Surrogate-model predictions

[estimated DFT-HSE06] monoclinic HfO2 [P21/c, no. 14], O-site F complexed with Hf-site Li (F_O–Li_Hf): E_bind for (F_O–Li_Hf)^0 formed from F_O^1+ + Li_Hf^1- (positive means attraction) = 0.94 eV
[estimated DFT-HSE06] diamond cubic Si [Fd-3m], Ga on Si's site next to Se on Si's site: E_bind for (Ga_Si–Se_Si)^1+ formed from Ga_Si^1- + Se_Si^2+ (positive means attraction) = 1.41 eV
[ML-DFT-HSE06] 3C-SiC [F-43m, no. 216], Si-site P complexed with Si-site Pt (P_Si–Pt_Si): E_bind for (P_Si–Pt_Si)^0 formed from P_Si^1+ + Pt_Si^1- (positive means attraction) = 0.51 eV
[estimated DFT-HSE06] theta-Al2O3, O-site C complexed with Al-site Si (C_O–Si_Al): E_bind for (C_O–Si_Al)^1- formed from C_O^2- + Si_Al^1+ (positive means attraction) = 2.15 eV
[estimated DFT-HSE06] ordered Hf0.5Zr0.5O2 [Pc, no. 7], Zr-site Ba complexed with Zr-site La (Ba_Zr–La_Zr), an ordered alloy: E_bind for (Ba_Zr–La_Zr)^2+ formed from Ba_Zr^1+ + La_Zr^1+ (positive means attraction) = 0.22 eV